Estimates for ideal, clean interfaces

According to ML-predicted r2SCAN+rVV10, ScGe(111) with a Ba₂Nb₅O₉(001) overlayer has an ideal work of separation of 1.54 J/m2. At the ML-predicted r2SCAN+rVV10 level, Zr₂Ni(110) with a Mg(0001) overlayer shows an ideal work of separation of 2.31 J/m2.